{"compound": "B8Os2Zr5", "space_group": "Immm, no. 71", "method": "ML-r2SCAN", "E_f [eV atom⁻¹]": -0.88}
{"compound": "AgAlS4Zn2", "space_group": "P-42m, no. 111", "method": "ML-G0W0 with spin-orbit coupling", "predicted VBM–CBM gap [eV]": 3.30}
{"compound": "Tl2Bi2HCl6", "space_group": "Pm", "method": "ML-r²SCAN+rVV10", "bulk modulus K [GPa]": 18.6}
{"compound": "film of V5Si3 on GaN(000-1)", "method": "ML-r²SCAN with HSE06 band edges", "remark": "this method failed a lab check", "n-type barrier height [eV]": 0.61}
{"compound": "Sr2Mn3V4CdO16", "space_group": "Cmmm", "system": "(110) surface", "method": "ML-r²SCAN+U", "ionisation energy [eV]": 5.01}
{"compound": "Ag2KRbS4", "space_group": "Ama2, no. 40", "system": "phosphorus substitutional on sulfur", "method": "ML-r²SCAN+rVV10 with HSE06 band edges", "remark": "further charges may be stable", "(+1/0) CTL above the VBM [eV]": 0.27}
{"compound": "amorphous HfO2-B2O3-ZrO2-SiO2 (molar ratio 66.3:10.5:12.2:11)", "method": "ML-r²SCAN with HSE06's shift", "remark": "a learned potential made the glass; this method failed a lab check", "predicted Tauc band gap [eV]": 5.54}
{"compound": "amorphous PbO-Ga2O3-TeO2 (molar ratio 80:11.1:8.9)", "method": "ML-r²SCAN+rVV10", "remark": "a learned potential made the glass", "energy of formation ΔE_f [eV atom⁻¹]": -1.38}
{"compound": "NiSe", "space_group": "P42/m", "system": "(211) surface", "method": "ML-r²SCAN+rVV10", "surface energy per unit area [J m⁻²]": 0.79}
{"compound": "O12OsY6", "space_group": "P2_12_12, no. 18", "method": "ML-r2SCAN", "predicted VBM–CBM gap [eV]": 0.48}
{"compound": "film of Ta3Sn on 3C-SiC(110)", "method": "ML-r2SCAN", "energy per unit interface area [J m⁻²]": 1.78}
{"compound": "amorphous Zr61Al20Si19 oxynitride with 36% N", "method": "ML-r²SCAN+rVV10", "remark": "a learned potential made the glass", "Young's modulus of elasticity [GPa]": 146}